Approximate values: calculated results with some random noise added.

Q: What is the approximate HSE06 change in the band offsets of AlAs relative to GaAs for the AlAs/GaAs(001) heterojunction with an interfacial P_As defect (impurity sheet density 1.56×10¹⁴ cm⁻²)? A: about 0.00 eV.
This section concerns O as an interstitial at the interface of Si0.5Ge0.5 on Si(110) (1.19×10¹⁴ per cm²) (remark: the alloy is an ordered stand-in), whose band offset shift (Si₀.₅Ge₀.₅ − Si) in approximate r²SCAN is about -0.01 eV.
Next is the Al₀.₂₅Ga₀.₇₅As/GaAs(001) heterojunction with an interfacial P_As defect (impurity sheet density 1.56×10¹⁴ cm⁻²), where approximate r²SCAN puts the change in the band offsets of Al₀.₂₅Ga₀.₇₅As relative to GaAs at about 0.01 eV.
The value we adopt for the approximate HSE06 band offset shift (Si₀.₅Ge₀.₅ − Ge) of substitutional Pb on Ge or Si sites at the Si₀.₅Ge₀.₅/Ge(001) interface (impurity sheet density 1.55×10¹⁴ cm⁻²) (remark: the alloy is an ordered stand-in) is 0.03 eV.
Estimated change in the band offsets of In₀.₅Al₀.₅P relative to In₀.₅Ga₀.₅P for the In₀.₅Al₀.₅P/In₀.₅Ga₀.₅P(001) heterojunction with an interfacial N_P defect (impurity sheet density 1.55×10¹⁴ cm⁻²) (approximate r²SCAN): 0.0 eV.
As for Sc substituting for Ga or In at the In₀.₂₅Ga₀.₇₅N/GaN(0001) interface (impurity sheet density 2.85×10¹⁴ cm⁻²) (remark: a nearly equal site gives another shift), the change in the band offsets of In₀.₂₅Ga₀.₇₅N relative to GaN with approximate HSE06 comes out at 0.13 eV.
In the approximate r²SCAN description of the AlAs/GaAs(001) heterojunction with an interfacial Bi_As defect (impurity sheet density 0.78×10¹⁴ cm⁻²), the change in the band offsets of AlAs relative to GaAs is about 0.02 eV.
In this work, the band offset shift (Si₀.₇₅Ge₀.₂₅ − Si) for N in place of Ge or Si at the interface of Si0.75Ge0.25 on Si(001) (1.69×10¹⁴ per cm²) (remark: another sort of site lies lower; the alloy is an ordered stand-in; a nearly equal site gives another shift) at the approximate r²SCAN level is 0.05 eV.
[approximate HSE06] The change in the band offsets of In₀.₂₅Ga₀.₇₅As relative to GaAs for the In₀.₂₅Ga₀.₇₅As/GaAs(001) heterojunction with an interfacial N_As defect (impurity sheet density 1.56×10¹⁴ cm⁻²) is about 0.06 eV.
What does approximate r²SCAN give for the change in the band offsets of InAs relative to GaSb of the InAs/GaSb(001) heterojunction with an interfacial Al_Ga defect (impurity sheet density 1.33×10¹⁴ cm⁻²)? -0.02 eV.
Turning to substitutional Fe on the Al, Ga or In site at the In₀.₅Al₀.₅P/In₀.₅Ga₀.₅P(001) heterointerface (impurity sheet density 1.55×10¹⁴ cm⁻²), the approximate r²SCAN change in the band offsets of In₀.₅Al₀.₅P relative to In₀.₅Ga₀.₅P amounts to 0.00 eV.
In approximate HSE06, the change in the band offsets of In₀.₅Ga₀.₅P relative to GaAs associated with B substituting for Ga or In at the In₀.₅Ga₀.₅P/GaAs(001) interface (impurity sheet density 1.56×10¹⁴ cm⁻²) is 0.0 eV.
Density functional theory with approximate r²SCAN puts the change in the band offsets of AlN relative to GaN for Sc substituting for Al or Ga at the AlN/GaN(0001) interface (impurity sheet density 2.85×10¹⁴ cm⁻²) at 0.0 eV.
Method: approximate HSE06; property: change in the band offsets of In₀.₂₅Ga₀.₇₅As relative to GaAs; structure: P in place of As at the interface of In0.25Ga0.75As on GaAs(001) (1.56×10¹⁴ per cm²); value: about -0.01 eV.
The change in the band-edge discontinuities (Ge side minus Si side) that approximate HSE06 assigns to C in place of Ge or Si at the interface of Ge on Si(001) (1.69×10¹⁴ per cm²) is 0.0 eV.
At the approximate HSE06 level, the band offset shift (GaAs − Ge) for S_Ge at the GaAs/Ge(110) heterointerface (impurity sheet density 1.46×10¹⁴ cm⁻²) (remark: another sort of site lies lower) is 0.4 eV.
The approximate HSE06 result for the change in the band offsets of AlN relative to GaN of Fe in place of Al or Ga at the interface of AlN on GaN(0001) (2.85×10¹⁴ per cm²) is about -0.1 eV.
